Machine-learning estimates, not calculations

ML-estimated r2SCAN+rVV10 gives a C2/c niobium pentoxide (100)/Pnma dicalcium silicate (010) stack a W_sep of 1.6 J/m2.

ML-estimated r2SCAN+rVV10 predicts that a P6_3mc cadmium selenide (10-10)/Fm-3m barium sulfide (100) stack has a W_sep of 0.6 J/m2.

ML-estimated r2SCAN+rVV10 gives a Fm-3m dysprosium dihydride (111)/Fd-3m YPt2(111) stack a W_sep of 2.5 J/m2.

ML-estimated r2SCAN+rVV10 gives Cmcm HfTe5(010) on P63/mmc AlTi4N3(0001) a W_sep of 2.1 J/m2.